| Compound | Space group | Method | Result |
|---|---|---|---|
| LaFeGe2O7 | No. 154 | ML-DFT-HSE06 | electronic permittivity 3.58 |
| BiMgO3 | No. 146 | ML-DFT-HSE06 | electronic permittivity 4.79 |
| La11Y5Th3O30 | No. 148 | ML-DFT-HSE06 | electronic permittivity 3.79 |
| RaMg2CdS4 | No. 36 | ML-DFT-r2SCAN | electronic permittivity 4.51 |
| FeBiSb2O8 | No. 1 | ML-r2SCAN and r2SCAN+rVV10 | electronic permittivity 5.31 |
| Cs2Te5 | No. 12 | ML-DFT-r2SCAN | electronic permittivity by r2SCAN 10.3 |
| La2InAlTe6 | P21/c | ML-DFT-HSE06 | electronic permittivity 10.3 |
| C5H7N3O2 | No. 2 | ML-PBE0 | electronic permittivity 2.66 |
| monoclinic chromium trichloride | - | ML-r2SCAN+U+rVV10 and HSE06 | electronic permittivity 3.66 |
| CsScTe2 | No. 166 | ML-DFT-HSE06 | electronic permittivity 6.54 |
| YAg8Sc7S16 | No. 166 | ML-r2SCANh | electronic permittivity 7.08 |
| DyZrAlO5 | Cmce | ML-DFT-r2SCAN | electronic permittivity 3.76 |
| Li2TaF6 | P-31m | ML-DFT-HSE06 | electronic permittivity 2.23 |
| Eu(TeO3)Br | No. 62 | ML-r2SCAN and HSE06 | electronic permittivity 3.55 |
| YBeSiO4(OH) | No. 15 | ML-DFT-HSE06 | electronic permittivity 3.02 |
| calcium cyanamide | No. 140 | ML-r2SCANh | electronic permittivity 3.60 |